Estimated by a model fitted to DFT

ML-estimated r2SCAN+rVV10 run on TaAs₂ (20-1) (C2/m) covered by AlB₂ (10-11) (P6/mmm) finished: work per unit area to separate the interface into two free surfaces = 1.91 J m⁻²
ML-estimated r2SCAN+rVV10 run on BaS (100) (Fm-3m) covered by Nb₅N₆ (10-10) (P6₃/mcm) (remark: this method failed a lab check: work of separation) finished: work per unit area to separate the interface into two free surfaces = 1.62 J m⁻²
ML-estimated r2SCAN+rVV10 run on Pnma TiB(001) on P6/mmm YGa2(10-11) finished: work per unit area to separate the interface into two free surfaces = 2.86 J m⁻²
ML-estimated r2SCAN+rVV10 run on Th (110) (Fm-3m) covered by Mo₃Si (100) (Pm-3n) finished: work per unit area to separate the interface into two free surfaces = 3.36 J m⁻²
ML-estimated r2SCAN+rVV10 run on CaO (100) (Fm-3m) covered by GdSb (100) (Fm-3m) (remark: this method failed a lab check: work of separation) finished: work per unit area to separate the interface into two free surfaces = 0.81 J m⁻²
ML-estimated r2SCAN+rVV10 run on SrMg₂As₂ (0001) (P-3m1) covered by BaSe₃ (101) (P-42₁m) finished: work per unit area to separate the interface into two free surfaces = 0.63 J m⁻²
ML-estimated r2SCAN+rVV10 run on MgCu₂ (100) (Fd-3m) covered by TmIn₃ (110) (Pm-3m) finished: work per unit area to separate the interface into two free surfaces = 2.17 J m⁻²
ML-estimated r2SCAN+rVV10 run on F-43m InAs(111)A on R-3m KNdS2(0001) finished: work per unit area to separate the interface into two free surfaces = 0.31 J m⁻²
ML-estimated r2SCAN+rVV10 run on P-3m1 NiTe2(0001) on P63mc ZnO(0001)A (remark: this method failed a lab check: work of separation) finished: work per unit area to separate the interface into two free surfaces = 0.84 J m⁻²
ML-estimated r2SCAN+rVV10 run on Sr₂TiO₄ (001) with an In (101) overlayer (remark: this method failed a lab check: a work of adhesion's change between two substrates) finished: reversible work per unit area to separate the interface into two free surfaces = 0.72 J m⁻²
ML-estimated r2SCAN+rVV10 run on YAlO₃ (001) with a Mg (0001) overlayer (remark: this method failed a lab check: a work of adhesion's change between two substrates) finished: reversible work per unit area to separate the interface into two free surfaces = 1.05 J m⁻²
ML-estimated r2SCAN+rVV10 run on Ba₂BiSbO₆ (01-12) (R-3) covered by LiGa (100) (Fd-3m) (remark: this method failed a lab check: work of separation) finished: work per unit area to separate the interface into two free surfaces = 0.83 J m⁻²
ML-estimated r2SCAN+rVV10 run on NaNO₃ (0001) (R-3c) covered by K₂S (111) (Fm-3m) finished: work per unit area to separate the interface into two free surfaces = 0.34 J m⁻²
ML-estimated r2SCAN+rVV10 run on Cs₂TeBr₆ (111) (Fm-3m) covered by V₃Sn (111) (Pm-3n) (remark: this method failed a lab check: work of separation) finished: work per unit area to separate the interface into two free surfaces = 1.24 J m⁻²
ML-estimated r2SCAN+rVV10 run on HfGe₂ (010) (Cmcm) covered by TiRu (111) (Pm-3m) finished: work per unit area to separate the interface into two free surfaces = 4.24 J m⁻²
ML-estimated r2SCAN+rVV10 run on TiC (110) with an Al (001) overlayer (remark: this method has passed no lab check, and failed one on pairs that react) finished: reversible work per unit area to separate the interface into two free surfaces = 3.73 J m⁻²
ML-estimated r2SCAN+rVV10 run on CoGe₂ (201) (Cmce) covered by LaMg (110) (Pm-3m) finished: work per unit area to separate the interface into two free surfaces = 2.6 J m⁻²
ML-estimated r2SCAN+rVV10 run on I41md NbAs(001) on Fm-3m Au(100) finished: work per unit area to separate the interface into two free surfaces = 3.46 J m⁻²
ML-estimated r2SCAN+rVV10 run on K(110) on BaO-ended BaTiO3(001) (cubic perovskite structure) (remark: this method failed a lab check: a work of adhesion's change between two substrates) finished: reversible work per unit area to separate the interface into two free surfaces = 0.22 J m⁻²
ML-estimated r2SCAN+rVV10 run on V₅Si₃ (101) (I4/mcm) covered by ThIr₅ (0001) (P6/mmm) finished: work per unit area to separate the interface into two free surfaces = 6 J m⁻²
ML-estimated r2SCAN+rVV10 run on BaTiO₃ (100) (Amm2) covered by InP (100) (F-43m) finished: work per unit area to separate the interface into two free surfaces = 1.23 J m⁻²
ML-estimated r2SCAN+rVV10 run on Tm (0001) (P6₃/mmc) covered by Fe₄N (111) (Pm-3m) finished: work per unit area to separate the interface into two free surfaces = 3.73 J m⁻²
ML-estimated r2SCAN+rVV10 run on Cmcm BaZnOS(110) on I4/mmm Sm2O2Te(101) finished: work per unit area to separate the interface into two free surfaces = 1.38 J m⁻²
ML-estimated r2SCAN+rVV10 run on In₆S₇ (001) (P2₁/m) covered by Bi (0001) (R-3m) (remark: this method failed a lab check: work of separation) finished: work per unit area to separate the interface into two free surfaces = 0.31 J m⁻²